Properties predicted by machine learning for materials that may not exist (not calculations).

(311)-oriented ScRh$_{2}$ surface [Fd$\bar{3}$m]; ML-RPBE; *CO adsorption energy ΔE from RPBE: -2.19 eV
(10$\bar{1}$1)-oriented LiNbO3-type MnSnO$_{3}$ surface; an ML model of the study of adsorption in HSE06 (starting from r2SCAN's structures); ΔE$_{ads}$(CO) at the HSE06 level: -0.53 eV
(001)-oriented Na$_{2}$AgSn$_{2}$ surface [I4$_{1}$/amd]; an ML model of the study of adsorption in HSE06 (starting from r2SCAN+rVV10's structures); ΔE$_{ads}$(COOH) at the HSE06 level: -0.58 eV
(11$\bar{3}$)-oriented AcNi$_{2}$Si$_{2}$ surface [C2/c]; ML-RPBE; O adsorption energy (RPBE): -1.49 eV
(110)-oriented Rh$_{2}$ZnSn surface [P4/mmm]; an ML model of the study of adsorption in HSE06 (starting from r2SCAN+rVV10's structures); DFT-HSE06 adsorption energy of atomic carbon: 2.82 eV
(0001)-oriented RuIr$_{2}$Ni$_{9}$ surface [P6$_{3}$/mmc]; an ML model of the study of adsorption in HSE06+D4 (starting from r2SCAN's structures); energy change on sulfur adsorption using the HSE06 hybrid functional with Grimme's D4 dispersion: -2.12 eV
(112)-oriented Li$_{4}$NbO$_{4}$ surface [I4/m]; ML-RPBE; H adsorption energy (RPBE): -0.16 eV
(112)-oriented Ti$_{4}$MnCo$_{3}$ surface [P4/mmm]; an ML model of the study of adsorption in HSE06 (starting from r2SCAN's structures); DFT-HSE06 adsorption energy of atomic nitrogen: -2.44 eV